Values estimated by a neural network for possibly hypothetical materials (not calculations):

With ML-r2SCAN, we obtain for Mg2Al3Pb in R-3m a worst-axis resistivity scaling figure of merit ρ_0 × λ of 11.8 ×10⁻¹⁶ Ω m².
Calculations on ZrPtP in P-3m1 with ML-r2SCAN yield a worst-axis resistivity scaling figure of merit ρ_0 × λ of 19.8 ×10⁻¹⁶ Ω m².